Estimates for ideal, clean interfaces

formula; theory; remark; interfacial work of separation [J/m^2]
tetragonal W2B (211)/tetragonal BaNb4O6 (100) stack; ML-estimated r2SCAN+rVV10; -; 3.73
Be (0001) on a W-terminated W2B (001) (CuAl2 type) substrate; ML-estimated r2SCAN+rVV10; this method has passed no lab check, and failed one on pairs that react; 4.82
Pm-3n V3Si(111) on R-3m MgAl2Se4(0001); ML-estimated r2SCAN+rVV10; this method failed a lab check: work of separation; 1.26
delafossite PtCoO2 (0001)/rhombohedral ZnGeO3 (0001) stack; ML-estimated r2SCAN+rVV10; this method failed a lab check: work of separation; 2.84
tetragonal BaO2 (001)/β-Zr2N2S (0001) stack; ML-estimated r2SCAN+rVV10; -; 0.84
P4/nmm SrHCl(001) on I-42d CdSnAs2(100); ML-estimated r2SCAN+rVV10; -; 0.16
hexagonal SrP (10-10)/cubic TiCoSb (110) stack; ML-estimated r2SCAN+rVV10; -; 1.73
Ca (111) on a BiOCl (001) (matlockite type) substrate; ML-estimated r2SCAN+rVV10; this method failed a lab check: a work of adhesion's change between two substrates; 0.82
bcc Nb (110)/cubic Fe (110) stack; ML-estimated r2SCAN+rVV10; -; 5
orthorhombic PbZrO3 (011)/tetragonal MnF2 (101) stack; ML-estimated r2SCAN+rVV10; -; 0.87
tetragonal Zr3GeO8 (001)/ε-ZnO2H2 (101) stack; ML-estimated r2SCAN+rVV10; -; 0.92
orthorhombic Sr2PdO3 (001)/monoclinic HgCdO2 (11-1) stack; ML-estimated r2SCAN+rVV10; -; 0.92
rock-salt TbTe (100)/orthorhombic CoB (001) stack; ML-estimated r2SCAN+rVV10; -; 2.01
CsCl-type TmTl (110)/hexagonal CrSb (0001) stack; ML-estimated r2SCAN+rVV10; -; 1.98
fcc Al (100)/rhombohedral NaLuS2 (10-14) stack; ML-estimated r2SCAN+rVV10; this method failed a lab check: work of separation; 0.61
rhombohedral B13C2 (0001)/tetragonal Ta2Ni (110) stack; ML-estimated r2SCAN+rVV10; -; 5.19
fcc Co (111)/cubic InP (111)B stack; ML-estimated r2SCAN+rVV10; this method failed a lab check: work of separation; 2.69
fcc Pd (110)/β-Mo2N (100) stack; ML-estimated r2SCAN+rVV10; -; 3.55
Fm-3m SrSe(100) on P63/mmc WSe2(0001); ML-estimated r2SCAN+rVV10; -; 0.32
Fm-3m TiC(100) on Fm-3m BaSe(100); ML-estimated r2SCAN+rVV10; this method failed a lab check: work of separation; 0.52
C15 ScNi2 (111)/cubic Li3Sb (111) stack; ML-estimated r2SCAN+rVV10; this method failed a lab check: work of separation; 1.68
cubic LaMg2 (111)/orthorhombic Na2PtO2 (011) stack; ML-estimated r2SCAN+rVV10; this method failed a lab check: work of separation; 1.11
orthorhombic InS (101)/tetragonal AgAlSe2 (103) stack; ML-estimated r2SCAN+rVV10; -; 0.43
tetragonal CuInS2 (110)/trigonal Si3N4 (10-10) stack; ML-estimated r2SCAN+rVV10; -; 1.77
Pm-3m TaIr3(111) on P63mc AlN(11-20); ML-estimated r2SCAN+rVV10; this method failed a lab check: work of separation; 2.92
orthorhombic V3B4 (110)/pyrite-type RuTe2 (100) stack; ML-estimated r2SCAN+rVV10; this method failed a lab check: work of separation; 1.69
fcc Pt (100)/cubic Ge (110) stack; ML-estimated r2SCAN+rVV10; this method failed a lab check: work of separation; 4.25
tetragonal Zr3Te (101)/α-Pa (110) stack; ML-estimated r2SCAN+rVV10; -; 2.85
cubic MgAg (110)/tetragonal Cu2S (101) stack; ML-estimated r2SCAN+rVV10; this method failed a lab check: work of separation; 1.15
tetragonal CuAl2 (101)/tetragonal Hf5Te4 (110) stack; ML-estimated r2SCAN+rVV10; -; 1.25
hexagonal LaGa2 (0001)/scheelite-type CaZnF4 (001) stack; ML-estimated r2SCAN+rVV10; this method failed a lab check: work of separation; 2.17
Al (001) on a ZrSi2 (001) (C49 type) substrate; ML-estimated r2SCAN+rVV10; this method has passed no lab check, and failed one on pairs that react; 2.29